Predictions of a model fitted to DFT for real and hypothetical materials (not calculations)

Q: What does ML-r2SCAN give for La4N2Te2S [C2/m] (T/K = 300)?
A: The κ-weighted median phonon relaxation time is 11.9 ps.

Q: What does ML-r2SCAN give for TiMgTeO6 [P3] (T/K = 300)?
A: The κ-weighted median phonon relaxation time is 9.7 ps.